# Values estimated by a neural network for possibly hypothetical materials (not simulated directly)

According to ML-r²SCAN+rVV10 with HSE06 band edges, the Si(110) (Fd-3m)/BeS(110) (F-43m) heterojunction has a valence band offset E<sub>v</sub>(Si) − E<sub>v</sub>(BeS) of 2.22 eV.
According to ML-r²SCAN+rVV10 with HSE06 band edges, the LiI(110) (Fm-3m)/Ge(110) (Fd-3m) heterojunction has a valence band offset E<sub>v</sub>(LiI) − E<sub>v</sub>(Ge) of -2.46 eV.
At the ML-r²SCAN+rVV10 with HSE06 band edges level, the InSiTe<sub>3</sub>(0001) (P-31m)/GaN(110) (F-43m) heterojunction shows a valence band offset E<sub>v</sub>(InSiTe<sub>3</sub>) − E<sub>v</sub>(GaN) of 0.82 eV.
At the ML-r²SCAN+rVV10 with HSE06 band edges level, the NaF(100) (Fm-3m)/Lu<sub>2</sub>O<sub>3</sub>(110) (Ia-3) heterojunction shows a valence band offset E<sub>v</sub>(NaF) − E<sub>v</sub>(Lu<sub>2</sub>O<sub>3</sub>) of -3.46 eV.
According to ML-r²SCAN+rVV10 with HSE06 band edges, the KYS<sub>2</sub>(0001) (R-3m)/GaAs(111)A (F-43m) heterojunction, fit 3 has a valence band offset E<sub>v</sub>(KYS<sub>2</sub>) − E<sub>v</sub>(GaAs) of 0.67 eV.
According to ML-r²SCAN+rVV10 with HSE06 band edges, the CdO(100) (Fm-3m)/ZnGeP<sub>2</sub>(100) (I-42d) heterojunction has a valence band offset E<sub>v</sub>(CdO) − E<sub>v</sub>(ZnGeP<sub>2</sub>) of -1.29 eV.
According to ML-r²SCAN+rVV10 with HSE06 band edges, the CdZnTe<sub>2</sub>(100) (P-4m2) [zincblende (110)]/CaMg<sub>2</sub>As<sub>2</sub>(10-11) (P-3m1) heterojunction has a valence band offset E<sub>v</sub>(CdZnTe<sub>2</sub>) − E<sub>v</sub>(CaMg<sub>2</sub>As<sub>2</sub>) of -0.34 eV.
According to ML-r²SCAN+rVV10 with HSE06 band edges, the Ca<sub>5</sub>P<sub>3</sub>O<sub>12</sub>F(0001) (P6<sub>3</sub>/m)/Si(110) (Fd-3m) heterojunction, fit 4 has a valence band offset E<sub>v</sub>(Ca<sub>5</sub>P<sub>3</sub>O<sub>12</sub>F) − E<sub>v</sub>(Si) of -3.77 eV.